Neither calculated nor measured, every value below is a machine-learned model's estimate of what the named method would find. Some random noise has been added.

Checked the ML-HSE attachment energy (one extra neutral interstitial joining a neutral cluster, positive if bound) for the defect in diamond cubic Si (Fd-3m) made by adding W at an interstitial site to the dopant-decorated vacancy MgV and got 2.2 eV.
The predicted segregation energy (minimum dopant energy over interface sites minus its energy within the semiconductor) for an interstitial vanadium atom at the plane of contact between BeAu and silicon(100) (remark: an idealized interface), using ML-r²SCAN, is about -2.08 eV.
ML-HSE | an extra Cr atom between lattice sites held at a vacant site bordered by one Te in substitutional positions in diamond cubic Si (Fd-3m) | trapping energy (energy released when the neutral cluster binds one more neutral interstitial) | about 2.9 eV
Estimated binding energy (positive if they attract) (between neutral defects) for the Cu_i-F_Ge associate in diamond-cubic Ge (ML-HSE): about 2.4 eV.
The binding energy (neutral defects, positive means attraction) obtained with ML-HSE for a defect pair of a Se-on-O substitution and interstitial C (Se(O)–C(i)) in bixbyite indium(III) oxide is about -0.4 eV.
The short answer is that the ML-r²SCAN interfacial work of separation (both surfaces relaxed, impurity retained by the one that binds it more strongly) for iridium(111) on B-terminated vanadium diboride (0001) with F at a dose of 3.7e14 cm^-2 where the two meet (remark: not checked against measurements) is 0.8 J/m2.
For reference, the ML-r²SCAN segregation energy for niobium on germanium(111) with the Pt_i defect at the interface (remark: an idealized interface) is -2.3 eV.
In ML-r²SCAN, the impurity-modified work of separation associated with tungsten(110) on tungsten disilicide (101) with 8.6e14 atoms/cm² of Cl where the two meet (remark: not checked against measurements) is 0.11 J/m2.
The predicted defect-pair binding energy for the Co-on-W substitution paired with one Nb atom adsorbed on the sheet at nearest-neighbour distance in ML tungsten diselenide (remark: all defects neutral), using ML-HSE, is about 3.9 eV.
Checked the ML-r2SCAN+rVV10 relaxed film-substrate work of separation for the tin(100)/hafnium nitride (001) boundary decorated with Cr at 0.67 monolayer coverage (remark: this method has passed no lab check, and failed one on pairs that react) and got 3.43 J/m2.
For the tin(100)/tantalum pentoxide (100) junction incorporating 1/3 ML of N (remark: this method failed a lab check: a work of adhesion's change between two substrates), ML-r2SCAN+rVV10 gives the separation energy per unit area (after relaxation, impurity kept on the side that minimizes the energy) as 0.9 J/m2.
We report the ML-HSE E_bind for neutral pair from neutral constituents (positive means attraction) for the Na_Si–Fe_i pair in silicon-I as 1.87 eV.
The ML-HSE value of the pairing energy for neutral pair from neutral constituents (energy cost of separating the pair) for a pair made of H on a lattice site and a Ta interstitial defect in Si (elemental silicon) is 3.0 eV.
For the binding energy (positive if they attract) (between neutral defects) for the aluminum interstitial neighboring strontium substituting for indium in CuAu-I ordered In₀.₅Ga₀.₅As (P-4m2, an ordered alloy), the ML-HSE value is about 2.7 eV.
For the W interstitial held at a vacant site bordered by three Se in substitutional positions in diamond-cubic Ge (Fd-3m, no. 227) (remark: all defects neutral), the stepwise interstitial binding energy at the ML-HSE level of theory is 1.98 eV.
